# Approximate values from a learned model for known or invented materials

| Crystal | Symmetry | Case | Functional | Result |
|---|---|---|---|---|
| TlRh2O4 | R-3m, #166 | (10-14) face | ML-r2SCAN | DFT-r2SCAN adsorption energy of atomic oxygen 1.68 eV |
| C12H10Cl3P | C2/c, #15 | - | ML-r²SCAN+rVV10 | bulk modulus 11.4 GPa |
| GaBMo3O12 | Ia-3d, #230 | - | ML-r²SCAN+U | predicted VBM–CBM gap 3.92 eV |
| Ti6BeSi3B8 | P-3m1, #164 | (01-11) face | ML-PBEsol | workfunction 4.39 eV |